Calculated results with some random noise added

- 4H-silicon carbide [P6_3mc], Sc–Sc complex (Sc_Si–Sc_Si): approximate HSE06 E_bind (Sc_Si^{0} + Sc_Si^{0} → (Sc_Si-Sc_Si)^{0}, energy cost of separating the pair) 0.2 eV
- monoclinic HfO2 [P21/c], Ba on Hf's site next to interstitial H: approximate HSE06 E_bind (Ba_Hf^{2-} + H_i^{+} → (Ba_Hf-H_i)^{-}, energy cost of separating the pair) 0.33 eV
- α-quartz SiO2 [P3221], S on O's site next to interstitial F: approximate HSE06 (remark: F_i can rearrange into a lower defect) E_bind (S_O^{0} + F_i^{-} → (S_O-F_i)^{-}, energy cost of separating the pair) 0.39 eV
- gallium nitride, As–Mn complex (As_N–Mn_Ga): approximate HSE06 E_bind (As_N^{0} + Mn_Ga^{+} → (As_N-Mn_Ga)^{+}, energy cost of separating the pair) 0.96 eV